GeSiTe$_3$ in P1 was studied in ML-HSE06, where its predicted band gap E$_g$ equals 1.4 eV.